Estimates from a network trained on simulations for real and hypothetical materials (not simulated directly):

ML-r2SCAN run on Sr2Au6Zn3 (R-3c, no. 167) finished: reflectance at 633 nm = 63.8 %
ML-r2SCAN run on Ca3La2Th6Ir45S4 (Pmm2) finished: reflectance at 633 nm = 58.9 %
ML-r2SCAN run on Ba6Al5Ga16SiPt9 (Pmmm, no. 47) finished: reflectance at 633 nm = 54.9 %
ML-r2SCAN run on Mg2Ni4AgMo3 (Cmmm) finished: reflectance at 633 nm = 60.3 %
ML-r2SCAN run on Hf3Ti2TaN6 (C2/m) finished: reflectance at 633 nm = 87.4 %
ML-r2SCAN run on MoRh2Pd (Amm2, no. 38) finished: reflectance at 633 nm = 66.4 %
ML-r2SCAN run on Au3Pt (Cmcm, no. 63) finished: reflectance at 633 nm = 62.5 %
ML-r2SCAN run on SrCa4Al3Sb8Pd4Au6 (P42/nnm, no. 134) finished: reflectance at 633 nm = 45.4 %
ML-r2SCAN run on Pd2ZrAg (P63/mmc, no. 194) finished: reflectance at 633 nm = 41.7 %
ML-r2SCAN run on Sr2In6Sn (Cmmm, no. 65) finished: reflectance at 633 nm = 69.3 %
ML-r2SCAN run on LaRhHg3 (R3m, no. 160) finished: reflectance at 633 nm = 52.6 %
ML-r2SCAN run on Pd5In7 (C2/m, no. 12) finished: reflectance at 633 nm = 62.9 %
ML-r2SCAN run on Mn2PbAs2 (I4/mmm) finished: reflectance at 633 nm = 51.3 %
ML-r2SCAN run on Si6SbS5 (C2/m, no. 12) finished: reflectance at 633 nm = 36.3 %
ML-r2SCAN run on Pd3RuCd2 (P4/mmm, no. 123) finished: reflectance at 633 nm = 65.9 %
ML-r2SCAN run on Mg5Ag4Ga (P4/mmm, no. 123) finished: reflectance at 633 nm = 82.0 %
ML-r2SCAN run on Zr5CBi3 (Imma, no. 74) finished: reflectance at 633 nm = 49.8 %
ML-r2SCAN run on Ti4NbZnPC2 (Pmc21) finished: reflectance at 633 nm = 49.7 %
ML-r2SCAN run on TiIrZnGa (I-4m2) finished: reflectance at 633 nm = 57.4 %
ML-r2SCAN run on Ag3Se8 (R-3, no. 148) finished: reflectance at 633 nm = 27.3 %
ML-r2SCAN run on Sc3SbTe2 (P-3m1, no. 164) finished: reflectance at 633 nm = 29.4 %
ML-r2SCAN run on Ti4GeN2 (Cmcm, no. 63) finished: reflectance at 633 nm = 54.1 %
ML-r2SCAN run on SrYAl6 (P4/mmm, no. 123) finished: reflectance at 633 nm = 63.5 %
ML-r2SCAN run on Fe16CoNi7Ge16 (Cmmm, no. 65) finished: reflectance at 633 nm = 53.5 %